Calculated results with some random noise added

With approximate HSE06, we obtain for In on the Ga sublattice immediately neighbouring Hf on the Ga sublattice in beta-Ga2O3 in C2/m a fixed-charge binding energy (q = +1) of 0.2 eV.
Calculations on O on N's site next to interstitial H in wurtzite AlN in P63mc with approximate HSE06 (remark: at or just beyond a band edge in HSE06) yield a transition level above valence band (0/-2) of 5.14 eV.
Calculations on the Cu interstitial next to the C-on-O substitution in monoclinic HfO2 with approximate HSE06 (remark: the host may rearrange around C_O–Cu_i(+4); a level of C_O–Cu_i may be missing) yield a defect-pair binding energy for C_O(+3) + Cu_i(+1) → C_O–Cu_i(+4) of -0.14 eV.
With approximate HSE06 hybrid DFT, we obtain for interstitial vanadium diffusion in rutile TiO₂ in P4₂/mnm, No. 136 (net charge +5) (remark: In r2SCAN a form with the displaced host atom further from the guest, or the host further rearranged, lies up to 0.3 eV below the lowest compact form) an energy barrier for migration along [0 0 1] of 0.39 eV.
Calculations on a complex of substitutional C on the O sublattice and Y at an Al site in α-Al2O3 with approximate HSE06 (remark: the host may rearrange around C_O–Y_Al(+2)) yield a binding energy (positive if they attract) (C_O(+2) + Y_Al(0) → C_O–Y_Al(+2)) of 0.81 eV.
With approximate HSE06, we obtain for Be substituting for C and a single Be atom replacing C side by side in C in Fd-3m a pair binding energy (Be_C(-1) + Be_C(-1) → Be_C–Be_C(-2)) of 2.36 eV.
Calculations on Si substituting for Hf in the first coordination shell of one Si atom in place of a host Hf atom in hafnon, HfSiO4 with approximate HSE06 (remark: the host may rearrange around Si_Hf(+2)) yield a binding energy of the complex formed via Si_Hf(+1) + Si_Hf(+2) → Si_Hf–Si_Hf(+3) of 1.71 eV.
Calculations on a complex of fluorine at an oxygen site and yttrium replacing a zirconium atom in monoclinic ZrO2 in P21/c with approximate HSE06 (remark: the host may rearrange around Y_Zr(+1)) yield a binding energy with the Fermi level at the host's own trapped hole's level of 0.4 eV.
Calculations on the nearest-neighbour configuration of the Y_Zr substitutional defect and one La atom in place of a host Hf atom in HfZrO4 in Pc (an ordered alloy) with approximate HSE06 yield an association energy for La_Hf(-1) + Y_Zr(-1) → La_Hf–Y_Zr(-2) of -0.42 eV.
With approximate HSE06, we obtain for Mg on In's site next to Zr on In's site in bixbyite In2O3 a charge-neutral pair binding energy of 1.93 eV.
Calculations on Si on Sc's site next to Si on Sc's site in cubic Sc2O3 in Ia-3 with approximate HSE06 yield a thermodynamic +2/0 level above the valence band of 4.71 eV.